| crystal | symmetry | system | functional | remark | result |
|---|---|---|---|---|---|
| Se8H6ClKO3 | #14 | - | ML-r²SCAN+rVV10 | - | effective mass of a hole (m*_h) 4.7 m₀ |
| Pt3In contact on ZnTe (110) | - | - | ML-r²SCAN with HSE06 band edges | this method failed a lab check | Schottky barrier height for electrons 1.21 eV |
| InAlP (In content 87.5%)/GaAsSb (Sb content 50%) heterostructure grown on In0.4375Ga0.5625As(001) | - | - | ML-HSE06 + SOC | this method failed a lab check | VBO (In0.875Al0.125P − GaAs0.5Sb0.5) -0.90 eV |
| YBiB4 | Cmmm | - | ML-r2SCAN meta-GGA | - | incompressibility 113 GPa |
| YMnInSe3 (010) | #11 | - | ML-r2SCAN meta-GGA | - | ionisation energy 4.99 eV |
| Mo2SiAs | #187 | - | ML-DFT (PBEsol) | - | G-modulus 119 GPa |
| Pb7MgMo8O24 | #221 | - | ML-HSE06 hybrid DFT | - | ΔH_f -1.64 eV atom⁻¹ |
| BeSiO3 | #148 | Si and Be on each other's sites, charge: 0 | ML-r2SCAN meta-GGA | - | ΔE for site exchange of a nearby atom pair 3.33 eV |
| Cc Cu2GeS3(010) on Pnma Sb2S3(101), fit 2 | - | - | ML-r²SCAN+rVV10 with HSE06 band edges | - | VBO (Cu2GeS3 − Sb2S3) 0.77 eV |
| VMn2O | #54 | - | ML-PBEsol + SOC | - | room-temperature resistivity 49 μΩ·cm |
| KTa3O8 (10-1) | #14 | from the bulk band edges | ML-HSE06 hybrid DFT | - | ionisation energy 8.41 eV |
| Zn0.4375Cd0.5625Se/AlAs0.3125Sb0.6875 on InP(001) | - | - | ML-HSE06 + SOC | this method failed a lab check | CBO (AlAs0.3125Sb0.6875 − Zn0.4375Cd0.5625Se) 0.84 eV |
| Ba8Fe3N8 (001) | #12 | - | ML-r2SCAN meta-GGA | - | work function 2.13 eV |
| AgInMo2O8 | P-3m1 | - | ML-r2SCAN meta-GGA | - | effective mass of a hole (m*_h) 10.7 m₀ |
| Th2TlInO6 | #123 | - | ML-r2SCAN meta-GGA | without LO-TO splitting | highest Γ-point phonon frequency 652 1/cm |
| Ac4AsS3 | I4/mmm | (001) surface | ML-r2SCAN meta-GGA | - | r2SCAN E_ad(CO) -0.78 eV |